* CuLa₂RbS₄ (Cmcm, #63), (130) slab, from the bulk band edges: ML-DFT-HSE06 ionization potential (IP) 4.77 eV
* Ag2RuGeS4 (Pc), (010) surface, from the bulk band edges: ML-DFT-r2SCAN ionization potential (IP) 5.39 eV
* SrZrP₂O₈ (C2/m, #12), (001) slab, from the bulk band edges: ML-DFT-r2SCAN ionization potential (IP) 4.96 eV
* barium lanthanum indate (BaLaInO₄) (Pna2₁, #33), (110) slab, from the bulk band edges: ML-DFT-r2SCAN ionization potential (IP) 4.50 eV
* AgGeSbSe₃ (Cc, #9), (13-3) slab, from the bulk band edges: ML-r2SCAN+rVV10 ionization potential (IP) 5.20 eV
* Cr₅KS₈ (C2/m, #12), (51-2) slab, from the bulk band edges: ML-r2SCAN+rVV10 ionization potential (IP) 5.26 eV
* PtNiO₃ (R-3, #148), (01-12) slab, from the bulk band edges: ML-DFT-HSE06 ionization potential (IP) 6.84 eV
* NbMgLiO₄ (R-3, #148), (10-11) slab, from the bulk band edges: ML-DFT-HSE06 ionization potential (IP) 7.71 eV
* CsInH₂P₂O₈ (P-1, #2), (01-2) slab, from the bulk band edges: ML-DFT-r2SCAN ionization potential (IP) 7.48 eV
* SrZn₂TePb₃O₁₀ (C2/c, #15), (100) slab, from the bulk band edges: ML-DFT-HSE06 ionization potential (IP) 6.01 eV
* Ni₂Mn₃TiO₁₂ (Cm, #8), (11-1) slab, from the bulk band edges: ML-DFT-HSE06 ionization potential (IP) 8.15 eV
* CoNa₄O₄ (P-1, #2), (101) slab, from the bulk band edges: ML-DFT-HSE06 ionization potential (IP) 4.82 eV
* Ta₃GaO₉ (Pmma, #51), (001) slab, from the bulk band edges: ML-DFT-HSE06 ionization potential (IP) 8.43 eV
* lanthanum orthovanadate (LaVO₄) (I4₁/amd, #141), (100) slab, from the bulk band edges: ML-DFT-r2SCAN ionization potential (IP) 7.63 eV
* Ca₂TiO₄ (Fd-3m, #227), (100) slab, from the bulk band edges: ML-DFT-HSE06 ionization potential (IP) 7.23 eV
* InBiTe (Pnma, #62), (112) slab, from the bulk band edges: ML-DFT-HSE06 ionization potential (IP) 5.19 eV
* Zn₃BeSe₄ (P-43m, #215), (100) slab, from the bulk band edges: ML-DFT-HSE06 ionization potential (IP) 5.89 eV
* lanthanum orthotantalate (LaTaO₄) (C2/c, #15), (111) slab, from the bulk band edges: ML-DFT-HSE06 ionization potential (IP) 7.65 eV
* YScV2P2O13 (Pna21), (011) surface, from the bulk band edges: ML-DFT-HSE06 ionization potential (IP) 9.42 eV
* AgLa₃GeO₇ (P6₃, #173), (10-10) slab, from the bulk band edges: ML-DFT-r2SCAN ionization potential (IP) 5.30 eV
* ordered Mg₀.₄Cd₀.₂Zn₀.₄Se (I-4m2, #119), (1110) slab, from the bulk band edges: ML-DFT-HSE06 ionization potential (IP) 6.41 eV
* WMnMg₂O₆ (P2₁/c, #14), (10-1) slab, from the bulk band edges: ML-r2SCAN+U ionization potential (IP) 5.92 eV
* Ba₄Sr₂Ge₃Pd₂O₁₆ (C2/m, #12), (11-1) slab, from the bulk band edges: ML-DFT-HSE06 ionization potential (IP) 5.46 eV
* NaTlS (P4/nmm, #129), (111) slab, from the bulk band edges: ML-r2SCAN+rVV10 ionization potential (IP) 3.93 eV
* ZnHg₂Se₃ (Cmc2₁, #36), (110) slab, from the bulk band edges: ML-DFT-r2SCAN ionization potential (IP) 5.53 eV
* ZrCa₂O₄ (C2/m, #12), (20-1) slab, from the bulk band edges: ML-DFT-r2SCAN ionization potential (IP) 4.92 eV
* ordered Sc₀.₂₅Al₀.₇₅N (P3m1, #156), (12-32) slab, from the bulk band edges: ML-DFT-HSE06 ionization potential (IP) 5.66 eV
* Ba₇GeN₆ (Pbcn, #60), (110) slab, from the bulk band edges: ML-DFT-r2SCAN ionization potential (IP) 1.91 eV
* ZnS₂O₅ (Pbcn, #60), (001) slab, from the bulk band edges: ML-DFT-r2SCAN ionization potential (IP) 7.04 eV
* Sr₃In₂P₄O₁₆ (C2/c, #15), (20-1) slab, from the bulk band edges: ML-DFT-r2SCAN ionization potential (IP) 7.47 eV
* aluminium nitride (AlN) (P6₃mc, #186), (10-10) slab, from the bulk band edges: ML-DFT-HSE06 ionization potential (IP) 6.70 eV
* NiGa2S4 (P-3m1), (0001) surface, from the bulk band edges: ML-DFT-HSE06 ionization potential (IP) 5.34 eV